Rough figures, taken from calculations and perturbed at random

formula; case; functional; remark; migration barrier (along [0 0 1]) [eV]
polar orthorhombic HfO₂; Co interstitial migration, q = +3; approximate r²SCAN; "At the highest saddle the closed shell isn't the lowest electronic state; If the spin changes on the way, to 4 unpaired electrons, the barrier in r2SCAN could be as low as 2.86 eV; If the spin changes on the way, to 4 unpaired electrons, the barrier in HSE06 could be as low as 2.84 eV; If the spin changes on the way, to 2 unpaired electrons, the barrier in r2SCAN in the smaller cell could be as low as 3.11 eV"; 3.41